## BaZnCd2Br8 in P1
ML-r2SCAN results
isotopically pure average lattice thermal conductivity at 300 K (r2SCAN, BTE): 0.268 W/m·K

## PbTiHfBaSeS$_{7}$ in #11, at 300 kelvin
ML-r2SCAN results
lattice thermal conductivity κ$_{l}$ in the absence of isotopic disorder: 1.00 W/m·K

## LuH$_{22}$C$_{13}$IO$_{9}$ in #193, at 300 kelvin
ML-r2SCAN+rVV10 results
lattice thermal conductivity κ$_{l}$ in the absence of isotopic disorder: 1.24 W/m·K

## Mo$_{3}$Se$_{2}$S$_{4}$Cl$_{6}$ in #2
ML-r2SCAN+rVV10 results
isotopically pure average lattice thermal conductivity at 300 K (r2SCAN, BTE): 2.34 W/m·K

## V$_{2}$AgNaO$_{4}$F$_{4}$ in #13
ML-r2SCAN results
isotopically pure average lattice thermal conductivity at 300 K (r2SCAN, BTE): 1.43 W/m·K

## barium manganese oxide BaMn$_{4}$O$_{9}$ in #40, at 300 kelvin
ML-r2SCAN+U results
lattice thermal conductivity κ$_{l}$ in the absence of isotopic disorder: 10.8 W/m·K

## TiSr$_{2}$Te$_{2}$Se$_{2}$ in #11, at 300 kelvin
ML-r2SCAN+rVV10 results
lattice thermal conductivity κ$_{l}$ in the absence of isotopic disorder: 0.83 W/m·K

## strontium calcium fluoride Sr$_{4}$CaF$_{10}$ in #87, at 300 kelvin
ML-r2SCAN results
lattice thermal conductivity κ$_{l}$ in the absence of isotopic disorder: 5.3 W/m·K

## lanthanum aluminum silver oxide LaAlAg$_{2}$O$_{6}$ in #2, at 300 kelvin
ML-r2SCAN results
lattice thermal conductivity κ$_{l}$ in the absence of isotopic disorder: 9.1 W/m·K

## strontium calcium silicide SrCaSi in #62, at 300 kelvin
ML-r2SCAN results
lattice thermal conductivity κ$_{l}$ in the absence of isotopic disorder: 2.55 W/m·K

## potassium copper aluminum phosphide K$_{2}$CuAlP$_{2}$ in #115, at 300 kelvin
ML-r2SCAN+rVV10 results
lattice thermal conductivity κ$_{l}$ in the absence of isotopic disorder: 3.5 W/m·K

## silver cadmium gallium oxide AgCd$_{2}$GaO$_{4}$ in #121, at 300 kelvin
ML-r2SCAN+rVV10 results
lattice thermal conductivity κ$_{l}$ in the absence of isotopic disorder: 1.06 W/m·K